Surrogate-model predictions

When Mo on C's site next to Sb on C's site in 3C-SiC (space group F-43m) is calculated with ML-estimated HSE06, the binding energy (positive if they attract) (Fermi level at the conduction band's bottom) is -0.01 eV.